Estimates, from a fitted model

For each compound: ML-estimated lattice constant c [angstroms]; ML-estimated bulk modulus [GPa]; ML-estimated thermal conductivity [W/(m K)]
trigonal K₂MnCrF₇ (P3₁21) is 8.8, 59, 1.65
P-3m1 LaAgCdAs2 is 7.0, 63, 1.60
rhombohedral Tb₃Cu₂Al₇ (R-3m) is 14.1, 88, 24.1
hexagonal Zr₆Ti₅Sb₇ (P6₃/mmc) is 7.8, 103, 5.8
hexagonal V₂As₀.₅₄S₀.₄₆C (P6₃/mmc) is 13.0, 199, 19.8
hexagonal Rb₃Dy₂I₉ (P6₃/mmc) is 14.9, 11.7, 0.457
tetragonal CsAlGe₂O₆ (I4₁/acd) is 12.8, 55, 2.55
I4/mmm TmIr2Ge2 is 9.8, 167, 15.6
trigonal BaLuMn₄O₇ (P31c) is 9.1, 120, 1.98
tetragonal TmCuO₄ (I4₁/amd) is 7.1, 135, 5.5
tetragonal Li₂MgAs₄O₁₂ (P4/nbm) is 8.9, 80, 3.39
hexagonal Ti₅Sn₀.₁₅Ge₂.₈₅N (P6₃/mcm) is 6.5, 163, 8.0
P63/mmc Ti0.942Co0.3804Fe1.5216Mo0.156 is 9.8, 196, 11.8
tetragonal Nd₂PdS₄ (I-42d) is 9.2, 85, 1.47
tetragonal ZnInAlSe₄ (I-4) is 10.8, 41.7, 2.15
tetragonal PrCuSe₄ (P4/nbm) is 8.4, 56, 1.23
tetragonal BaAu₁.₉₄Ge₂.₀₆ (I4mm) is 10.5, 71, 24.0
hexagonal Gd₂Mn₃Li₉As₇ (P-6) is 6.1, 47.5, 2.12
tetragonal Mn₃Si₀.₄P₀.₆ (I-4) is 5.7, 119, 3.22
tetragonal Yb₂Mg₂GeS₇ (P-42₁m) is 6.9, 60, 1.64
tetragonal K₂FeSi₄O₁₀F (I4/m) is 9.4, 60, 2.36
tetragonal Sr₂Ni₃(SeO)₂ (I4/mmm) is 18.0, 69, 4.81
hexagonal InYbCe (P-62m) is 5.9, 41.4, 1.38
hexagonal FeNiW₃O₈ (P6₃mc) is 10.5, 174, 4.61